Surrogate-model predictions

Formula  Space group  System  Functional  Remark  (0/-) thermodynamic transition level above the valence band edge [eV]
α-quartz SiO2  P3221  Zn on Si's site next to interstitial Na  estimated HSE06  shallow levels aren't counted  1.74